Approximate values from a learned model for materials that may not exist (not calculations):

1. Cd3ZnBe2S6 (space group I-42d): ML-r²SCAN+rVV10 formation energy per atom -0.94 eV/atom
2. amorphous In24.3Sn13.1O62.6: ML-r²SCAN (remark: a learned potential made the glass) static k value 15.8
3. NaHS3 (space group P2_1), evaluated at temperature T = 300 K: ML-r²SCAN κL (isotopically pure) 0.65 W m-1 K-1
4. YTa2O5N (space group Pnma), N–Y antisite pair, charge: 0: ML-r²SCAN formation energy of a close antisite pair 9.19 eV
5. tetragonal Ba2TiSi2O8(100)/tetragonal AlInAs2(112) [zincblende (110)]: ML-r²SCAN+rVV10 with HSE06 band edges valence band offset of Ba2TiSi2O8 with respect to AlInAs2 -4.06 eV
6. Cu2MnGeTeSe3 (space group Cm), interstitial Cu diffusion, ion charge: 1, path: the easiest: ML-r²SCAN on a learned potential's paths E_mig 0.20 eV
7. Cs3ScInFeSb3 (space group C2/m), neutral Sc monovacancy (VSc), Sc-rich regime: ML-r²SCAN energy of formation 2.53 eV
8. amorphous SiO2/HfO2 interface with 3.6×10¹⁴ cations per cm² (50% Rb, 50% Lu) added as an oxide layer: ML-r²SCAN (remark: a learned potential made the glass; this method failed a lab check; the HfO2 is largely crystalline) threshold voltage shift -1.144 V
9. amorphous Si21.7Zn8.3Zr6.1O63.9: ML-r²SCAN (remark: a learned potential made the glass) static k value 7.39
10. Cu2TiF8 (space group P2_1): ML-r²SCAN effective mass of holes 18.5 mₑ
11. hexagonal Hf5Si3(10-10)/monoclinic ZnV2O6(201) interface: ML-r²SCAN+rVV10 with HSE06 band edges (remark: this method failed a lab check) ΦBn 0.47 eV
12. MgHgSe2 (space group P-4m2), Al on the Mg site (AlMg), in the growth regime where the defect forms most readily: ML-r²SCAN+rVV10 with HSE06 band edges (remark: further charges may be stable) defect formation energy at mid-gap -0.42 eV
13. amorphous Si21.4Al8.8La8O49.4N12.4: ML-r²SCAN (remark: a learned potential made the glass) static k value 10.2
14. rhombohedral perovskite LaCuO3(10-14)/orthorhombic Ca2Sn(001) interface: ML-r²SCAN+rVV10 with HSE06 band edges (remark: this method failed a lab check) ΦBn 0.68 eV
15. C26H16N2S2 (space group P-1), (100) surface: ML-r²SCAN surface energy 0.05 J/m²
16. Ru3Ti/a-HfO2 stack: ML-r²SCAN (remark: a learned potential made the glass) unrelaxed work of separation 2.72 J/m²